At the ML-r2SCAN level, melt-quenched amorphous Ti0.34Si0.25Y0.24B0.17O1.795 (remark: a learned potential made the glass) shows a static dielectric constant of 13.
At the ML-r2SCAN+rVV10 level, the (001) surface of NiAu2As2 [P-1] shows a work function of 4.9 eV.
According to ML-r2SCAN, the (1 0 -1) surface of triclinic Ti2K6SiF18 [#2] (from the bulk band edges) has an ionization energy of 7.4 eV.
At the ML-r2SCAN level, hexagonal potassium hexatitanate [#173] shows a hole mass of 7 m_e.
At the ML-r2SCAN level, orthorhombic GaCaSiN3 [#60] shows an electron effective mass of 0.5 electron masses.
At the ML-r2SCAN level, tetragonal terbium neodymium germanide (Tb2NdGe2) [#127] shows a phonon-limited resistivity at 300 K of 92 μΩ cm.
At the ML-DD-RSH-CAM level, Vac(C) in orthorhombic cesium selenocyanate [#62] (remark: further charges may be stable) shows a transition level above valence band (+1/0) of 1.6 eV.
According to ML-r2SCAN+rVV10, melt-quenched amorphous Nb0.44Te0.56 (remark: a learned potential made the glass) has a density of 6.2 g/cm³.
At the ML-r2SCAN+rVV10 level, monoclinic TiCs2Br4Cl2 [#12] shows a hole mass of 1.6 m_e.
At the ML-r2SCAN level, rhombohedral hafnium zirconium mercury carbide (Hf3Zr2Hg4C4) [#166] shows a predicted band gap of 0.0 eV.
At the ML-r2SCAN with hybrid band edges level, the a-Sm2O3/InGaAs2 interface (remark: a learned potential made the glass; this method failed a lab check; 4f levels left out) shows an electron barrier of 2.3 eV.
At the ML-r2SCAN level, the (110) surface of K2DyReO6 [Fm-3m] shows a surface energy of 1.1 J/m².
At the ML-HSE06 level, monoclinic silver zinc actinium oxide (AgZn2AcO4) [#12] shows a predicted band gap of 2.8 eV.
According to ML-r2SCAN, cubic cesium hexafluorosilicate [#225] (remark: without LO-TO splitting) has a highest zone-center phonon of 723 cm⁻¹.
At the ML-r2SCAN+rVV10 level, CuSe2(101)/Cu(100), fit 2 (remark: this method failed a lab check) shows a work of separation of 1.9 J/m².
According to an ML model of a dielectric-dependent hybrid with spin–orbit coupling, the LaScO3/SrSn0.5Ge0.5O3 heterojunction on a (001) La0.5Y0.5Al0.5Lu0.5O3 substrate (remark: this method failed a lab check) has an electron barrier from the first layer into the second of -3.1 eV.
According to ML-r2SCAN, the Ni2Ge/diamond(001) interface has an interface energy of 3.9 J/m².
At the ML-r2SCAN level, the a-SiO2/a-HfO2 interface with Dy–Y oxide interlayer (cation ratio 50:50) (remark: a learned potential made the glass; this method failed a lab check; the HfO2 is largely crystalline) shows a threshold shift of -0.39 V.
At the ML-r2SCAN+rVV10 level, Ba5Sb4(100)/rhombohedral Al2O3(0001) (remark: this method failed a lab check) shows a work of separation of 1.3 J/m².
According to ML-r2SCAN+rVV10, melt-quenched amorphous Zn0.35Ga0.24In0.23Sn0.18O1.415 (remark: a learned potential made the glass) has a density of 6.1 g/cm³.
At the ML-r2SCAN+rVV10 with HSE06 band edges level, NbIr(110) on top of Pb2ZrTiO6(110) [perovskite (100)] (remark: this method failed a lab check) shows an electron barrier of 0.6 eV.
At the ML-r2SCAN+rVV10 level, melt-quenched amorphous Sr0.47C0.1N0.38Cl0.05 (density 2.353 g/cm³) (remark: a learned potential made the glass) shows a formation energy of -1.0 eV/atom.
According to ML-r2SCAN, monoclinic Pt2Sn9In12LaBa6 [#8] has a formation energy of -0.6 eV per atom.
At the ML-r2SCAN+rVV10 level, a single scandium impurity atom in rhombohedral bismuth [#166] shows a heat of solution from its element of -0.1 eV.